# Learned estimates of DFT results for possibly hypothetical materials (not first-principles results)

Calculations on the (01$\bar{1}$3) surface plane of LiY$_3$Mo$_2$ (P$\bar{3}$m1, No. 164) with ML-r²SCAN yield a surface energy per unit area of 1.01 J m-2. With ML-r²SCAN, we obtain for the (101) surface plane of LuV$_{31}$C$_{31}$H (I4mm, No. 107) a surface energy per unit area of 1.83 J m-2. Calculations on the (111) surface plane of AuSbO$_4$ (Cc, No. 9) with ML-r2SCAN+rVV10 yield a surface energy per unit area of 1.24 J m-2. Calculations on the (01$\bar{1}$2) surface plane of Cs$_{12}$Ge$_2$S$_5$ (R$\bar{3}$m, No. 166) with ML-r²SCAN yield a surface energy per unit area of 0.15 J m-2.